Estimates, from a fitted model

# ML-estimated ionization potential [eV]; ML-estimated modulus of compression [GPa]
ZrS₁.₂₁Se₀.₇₉ = 6.60 37.5
CsRb₀.₂K₁.₈Sb = 2.05 15.0
Cs2KRh(CO)6 = 6.09 25.3
Cu₀.₈Li₀.₂InSe₂ = 5.64 48.0
Cd₄P₂.₅₅As₀.₁ = 5.04 64
Sb₂H₁₈C₆FN = 6.65 9.4